Compound	Functional	Remark	Electron barrier [eV]
HfGa3/Ge(100)	ML-r2SCAN with HSE06 band edges	this method failed a lab check	0.5